Surrogate-model predictions

Within ML-predicted HSE06, a Na atom at an interstitial site beside Te in place of one Si atom in 4H-SiC (remark: shallow levels aren't counted) is found to have a +2/+1 level below the conduction band minimum of 1.49 eV.

Within ML-HSE06, P in place of one Hf atom next to P at a Hf site in monoclinic HfO2 [P21/c] is found to have a stabilization energy of the pair in P_Hf(-1) + P_Hf(+1) → P_Hf–P_Hf(0) of 1.29 eV.